Learned estimates of DFT results (not simulated directly)

Q: What does ML-r²SCAN and r²SCAN+rVV10 give for Mg₃ZnSe₄ (#121)?
A: The static dielectric constant is 7.2.

Task: estimate the ML-r2SCAN result for AgAu₅Ga₂ (#71).
Answer: plasma frequency 6.69 eV

Q: What does ML-r2SCAN give for melt-quenched amorphous Si₃₃.₃Sr₃.₈Mg₁.₁O₄₂N₁₉.₇ (remark: a learned potential made the glass)?
A: The formation energy is -2.28 eV/atom.

Task: estimate the ML-r²SCAN+rVV10 result for Ba6HfGe2Se10 (P21/m).
Answer: hole mass 2.10 m_e

Task: estimate the ML-HSE06+SOC result for the Si₀.₆₅₆₂₅Ge₀.₃₄₃₇₅/Sn heterojunction (substrate: Si₀.₂₅Ge₀.₇₅(001)) (remark: this method failed a lab check).
Answer: hole barrier from the first layer into the second -0.60 eV

Q: What does ML-r2SCAN give for a neutral Ge vacancy in Ga2GeS5 (Pnnm) (Ge-rich)?
A: The formation energy is 2.73 eV.

Q: What does ML-r2SCAN give for Ge₄OF₆ (0 1 0) (#19)?
A: The ionization energy is 6.64 eV.

Q: What does ML-r²SCAN+rVV10 give for ScCu₃Al₂ (#164)?
A: The shear modulus is 56 GPa.